## Ru4AlGe3 (space group Pmmm), (100) surface
ML-BEEF-vdW, on RPBE's structures results
E$_{ads}$(S) from BEEF-vdW: -1.09 eV

## BaLaAl2Ge2 (space group P-3m1), (0001) surface
ML-DFT-r2SCAN results
DFT-r2SCAN COOH adsorption energy: -2.21 eV